Task: estimate the ML-HSE06 result for rhombohedral CsAuBr₂ [No. 166].
Answer: predicted band gap 4.53 eV

Task: estimate the ML-RPBE result for the rhombohedral GaInP₂(101̄1) surface [No. 160].
Answer: adsorption energy of O by RPBE 0.42 eV

Task: estimate the ML-r²SCAN+rVV10 result for the tetragonal CaMg₂Se₃(110) surface [No. 139].
Answer: ionization potential 5.14 eV

Task: estimate the ML-r²SCAN+rVV10 result for C7H7PbNO6 [C2/c].
Answer: shear modulus 10.6 GPa

Q: What does ML-r²SCAN give for tetragonal La₂Pt₃Mg₁₅ [No. 123]?
A: The bulk modulus is 54 GPa.

Task: estimate the ML-r²SCAN+U+rVV10 result for tetragonal Cs₃CoCl₅ [No. 140].
Answer: bulk modulus 16.8 GPa

Task: estimate the ML-r²SCAN+rVV10 result for TiN(001) on ReO3(110) (rhenium trioxide structure) (remark: this method failed a lab check).
Answer: work of separation 1.77 J/m²

Q: What does ML-r²SCAN+rVV10 give for C6H5NO7PbS [P-1]?
A: The hole mass is 5.2 m_e.

Task: estimate the ML-HSE06 result for Nd replacing S in orthorhombic CsBeCrS₃ [No. 63] (remark: further charges may be stable; 4f levels left out).
Answer: transition level above valence band (+1/0) 1.69 eV

Task: estimate the ML-r²SCAN+rVV10 with HSE06 band edges result for Co(0001) on top of KMgF₃(110).
Answer: electron barrier 3.45 eV

Task: estimate the ML-r²SCAN+rVV10 with HSE06 band edges result for a BaMg₂Bi₂(0001) [P3̄m1]/Si(110) [Fd3̄m] junction.
Answer: valence offset (film less substrate) 0.44 eV

Task: estimate the ML model of the study of adsorption in HSE06+D4 (starting from r²SCAN's structures) result for the orthorhombic MgTiVIr₃(120) surface [No. 47].
Answer: adsorption energy of O by HSE06+D4 -1.97 eV

Task: estimate the ML-HSE06+SOC result for the junction between In₀.₄₃₇₅Ga₀.₅₆₂₅As₀.₁₈₇₅P₀.₈₁₂₅ and MgS₁₋ₓTeₓ (x = 0.125), strained to In₀.₁₈₇₅Al₀.₈₁₂₅P (001) (remark: this method failed a lab check).
Answer: hole barrier from the first layer into the second 1.17 eV

Task: estimate the ML-HSE06 result for a vacant As site in monoclinic Zn₂Si₂AsP₃ [No. 5] (remark: further charges may be stable).
Answer: transition level above valence band (+1/0) 0.77 eV

Task: estimate the ML-r²SCAN+rVV10 result for a neutral Bi vacancy in SrBi2 [P21/m] (Bi-rich).
Answer: defect formation energy 0.64 eV

Q: What does ML-r²SCAN+rVV10 with HSE06 band edges give for Pnma SrGd2O4(001) on Cc Ga2S3(010) (remark: 4f levels left out)?
A: The valence offset (film less substrate) is -1.25 eV.

Q: What does ML-HSE06+SOC give for the junction between AlₓGa₁₋ₓAs (x = 0.4375) and In₀.₃₁₂₅Al₀.₄₃₇₅Ga₀.₂₅As₀.₇₅P₀.₂₅, strained to GaAs (110) (remark: this method failed a lab check)?
A: The hole barrier from the first layer into the second is -0.02 eV.

Q: What does ML-r²SCAN give for NiPdPb6 [Pm-3m]?
A: The mean linear thermal expansion at 300 K is 18.8 ppm/K.

Q: What does ML-r²SCAN+rVV10 with HSE06 band edges give for C on Al's site in AgCdAlTe3 [Cm] (remark: further charges may be stable)?
A: The transition level above valence band (+1/0) is 0.18 eV.

Q: What does ML-r²SCAN+rVV10 with HSE06 band edges give for Fm-3m Pd(100) on P-31m SrSb2O6(11-20) (remark: this method failed a lab check)?
A: The electron barrier is 1.65 eV.

Q: What does ML-r²SCAN with HSE06 band edges give for N replacing C in trigonal SiC [No. 156] (remark: further charges may be stable)?
A: The transition level above valence band (+1/0) is 2.71 eV.

Q: What does ML-r²SCAN and r²SCAN+rVV10 give for monoclinic KNbW₆S₁₄ [No. 8]?
A: The static permittivity is 10.7.

Q: What does ML-r²SCAN give for orthorhombic V₃Mn₈Al [No. 38]?
A: The energy of formation is -0.07 eV per atom.

Q: What does ML-DD-RSH-CAM give for Li on Ca's site in Ca4TiN4 [P-1] (remark: further charges may be stable)?
A: The transition level above valence band (0/-1) is 0.80 eV.

Q: What does ML-r²SCAN give for Se as a dilute alloying solute in Mo?
A: The heat of solution from its element is 1.50 eV.

Task: estimate the ML-r²SCAN+rVV10 with HSE06 band edges result for AuZn(100) [Pm3̄m] on top of Cu₃PSe₄(010) [Pmn2₁] (remark: this method failed a lab check).
Answer: electron barrier 0.54 eV

Task: estimate the ML-r²SCAN+rVV10 result for the (011) surface of SnSe2 [Ibam].
Answer: surface energy 0.15 J/m²

Task: estimate the ML-r²SCAN+D3 result for glassy Se₄₃As₃₆Te₁₁Ge₁₀ (remark: a learned potential made the glass).
Answer: formation energy -0.02 eV/atom

Q: What does ML-r²SCAN give for glassy Sn₅₂Se₃₁Si₁₇ (remark: a learned potential made the glass)?
A: The static dielectric constant is 24.4.

Q: What does ML-HSE06 give for tetragonal AgCd₂(SbO₄)₂ [No. 108]?
A: The predicted band gap is 1.66 eV.

Task: estimate the ML-HSE06 result for the tetragonal AuI₂TaH₈(101) surface [No. 131] (from the bulk band edges).
Answer: ionization potential 6.09 eV

Q: What does an ML model of a dielectric-dependent hybrid+SOC give for the junction between KTaO₃ and BiScₓLu₁₋ₓO₃ (x = 0.5), strained to SrTiO₃ (001) (remark: this method failed a lab check)?
A: The electron barrier from the first layer into the second is 0.91 eV.